TcMnTiO6 in P42nm
functional: ML-r2SCAN meta-GGA
zero-point energy correction: 71.0 meV per atom

SrCN2 in Cmce, #64
functional: ML-r2SCAN meta-GGA
zero-point energy correction: 97 meV per atom